Estimated by a model fitted to DFT

When Ti₂InN (0001) (P6₃/mmc)/Ir₃Si (101) (I4/mcm) is calculated with surrogate r2SCAN+rVV10, the ideal work of separation is 6.33 J m-2.